As4 Mn6 Sr1 (space group No. 187) / ML-r2SCAN / interband ε2 (2 eV): 13